Machine-learning estimates, not calculations

At the ML-predicted HSE06 level, Mn on Hf's site next to Sn on Hf's site in monoclinic HfO2 (P21/c) (remark: shallow levels aren't counted) shows a thermodynamic -4/-5 level above the valence band of 5.54 eV.